# Values estimated by a neural network (not calculations)

1. Ba2CaY2Mg2PtO10 in C2/m: ML-r2SCAN and HSE06 electronic permittivity 3.93
2. tristrontium aluminate in Pmc2_1: ML-DFT-r2SCAN electronic permittivity 3.10
3. NiP2O6 in Pm-3: ML-DFT-HSE06 electronic permittivity 2.70
4. Ba2SrSi6O12N2 in P-3: ML-DFT-HSE06 electronic permittivity 2.87
5. Gd2Pt4O11 in C2/c: ML-r2SCAN and HSE06 electronic permittivity 6.02
6. Ti5IrO12 in F222: ML-r2SCAN+U and HSE06 electronic permittivity 6.27
7. CaLaMo2O6 in Pm: ML-r2SCAN and HSE06 electronic permittivity 6.42
8. SnIrTe in P2_1: ML-DFT-r2SCAN electronic permittivity by r2SCAN 20.0